A fitted model's guesses.

Within ML-r²SCAN+rVV10, Hf3Bi3S2IO8 (space group Cc) is found to have a G-modulus of 42.8 GPa. Within ML-DFT-r2SCAN, Hf2NbZn4Si (space group P4/mmm) is found to have a G-modulus of 64 GPa.